crystal & space group & method & surface energy γ [J/m^2] \\
\hline
AuPd7(001) surface & #90 & ML-r2SCAN & 1.64 \\